# Properties predicted by machine learning

According to ML-r2SCAN + spin-orbit coupling, C4H8N2O3 in P2_1/c, no. 14 has a r2SCAN+SOC band gap of 4.7 eV.
According to ML-r2SCAN+rVV10, CdH10C8O12 in P-1, no. 2 has a m_h* (DOS) of 7 mₑ.
According to ML-r2SCAN meta-GGA, Sn9Bi6OCl2 in Cm, no. 8 has a cell volume per atom of 32 Å3/atom.
At the ML-HSE06 hybrid DFT level, C9H12N6OS in P-1, no. 2 shows an optical index n of 1.7.
At the ML-r2SCAN meta-GGA level, intermetallic Hf12Sn8Bi4Pd15 in Fmm2, no. 42 shows a ρλ product along the best axis of 29 ×10⁻¹⁶ Ω m².
At the ML-r2SCAN+rVV10 level, NaAgPuI6 (sodium silver plutonium iodide) in F-43m, no. 216 shows a ΔE to next VB (same spin) of 0.01 eV.
At the ML-r2SCAN meta-GGA level, Ba4Ra6Cd5Mo5O30 in P3_121, no. 152 shows an average longitudinal optical (LO) phonon energy of 48 meV.
According to ML-r2SCAN meta-GGA, Sc2Zr3Ru2 in C2/m has a Poisson's coefficient ν of 0.32.